A substitutional C impurity at the P site in GaAl3P4 (P-43m, cubic) (in the growth that favours it most) was studied in ML-r2SCAN+rVV10 with HSE06 band edges (remark: further charges may be stable), where its defect formation energy at the valence band maximum (q = 0) equals 2.34 eV. Im-3m Na(111) on P63/mmc MoTe2(0001) was studied in ML-r2SCAN+rVV10 with HSE06 band edges (remark: this method failed a lab check), where its p-SBH equals 0.94 eV. Within ML-DFT (r2SCAN), Ca2Mn4Zn3In (P-4m2, tetragonal) is found to have a CIE L* of 79.8. Ba2HfO4 (P42/ncm) was studied in ML-DFT (r2SCAN), where its phonon free energy at 200 K equals 27.7 meV/atom.